Estimated by a model fitted to DFT

{"compound": "2H-AlN", "system": "first-neighbour pair formed by Be occupying one Al site and interstitial N", "method": "surrogate HSE06", "binding energy (positive if they attract) (Fermi level at the valence band's top) [eV]": 2.41}
{"compound": "HfZrO4", "space_group": "Pc", "system": "B_Hf-Cu_Zr complex, an ordered alloy", "method": "surrogate HSE06", "stabilization energy of the pair in B_Hf(0) + Cu_Zr(-1) → B_Hf–Cu_Zr(-1) [eV]": 1.14}
{"compound": "α-quartz SiO2", "space_group": "P3221", "system": "1NN complex of the N_i defect with F substituting for O", "method": "estimated HSE06", "remark": "shallow levels aren't counted", "position of the +2/+1 level above the VBM [eV]": 0.58}
{"compound": "HfO2", "space_group": "Pca21", "system": "complex of K substituting for Hf and an extra, interstitial F atom", "method": "estimated HSE06", "remark": "shallow levels aren't counted", "transition level above valence band (-2/-4) [eV]": 2.23}
{"compound": "diamond cubic Si", "system": "Ag in place of one Si atom paired with Pd on the Si site", "method": "estimated HSE06", "binding energy evaluated at the conduction band's bottom [eV]": 1.44}
{"compound": "WC-type TaN", "system": "Sn_Ta–V_Ta complex", "method": "ML-r2SCAN", "diffusion barrier [eV]": 3.62}
{"compound": "WS2", "space_group": "P63/mmc", "system": "lanthanum migration by the interstitial mechanism, bulk 2H, charge +1", "method": "surrogate r2SCAN", "migration barrier [eV]": 1.58}
{"compound": "monoclinic ZrO2", "system": "Se on O's site next to Sr on Zr's site", "method": "ML-predicted HSE06", "binding energy, neutral complex from neutral partners [eV]": 2.26}
{"compound": "cubic diamond (C)", "system": "N_C-Si_C pair", "method": "ML-HSE06", "complex binding energy for total charge 0 [eV]": 1}
{"compound": "zinc-blende CdTe", "system": "Ag substituting for Cd next to a N atom occupying a Te site", "method": "ML-HSE06", "binding energy of the neutral pair [eV]": 0.07}
{"compound": "InGaZnO4", "space_group": "P2/m", "system": "Y on the Ga site beside Al at a Ga site, an ordered alloy", "method": "surrogate HSE06", "binding energy (positive if they attract) (Fermi level at the valence band's top) [eV]": 0.1}
{"compound": "rutile SnO2", "system": "Sb_Sn substitution paired with Ti substituting for Sn", "method": "ML-HSE06", "remark": "shallow levels aren't counted", "transition level above valence band (+2/+1) [eV]": 0.08}
{"compound": "Mo", "space_group": "Im-3m", "system": "F_Mo–V_Mo complex, bcc", "method": "estimated r2SCAN", "energy barrier for diffusion (excluding formation) [eV]": 1.2}
{"compound": "θ-Al2O3", "system": "Hf_Al-P_O pair", "method": "ML-HSE06", "remark": "shallow levels aren't counted", "thermodynamic -1/-2 level above the valence band [eV]": 6.13}
{"compound": "SiC", "system": "mobile interstitial Fe in charge state +1, 3C", "method": "estimated HSE06", "migration barrier [eV]": 2.28}
{"compound": "rhombohedral LaAlO3", "system": "boron in place of one lanthanum atom paired with a vacant oxygen site", "method": "ML-predicted HSE06", "binding energy, neutral complex from neutral partners [eV]": 0.52}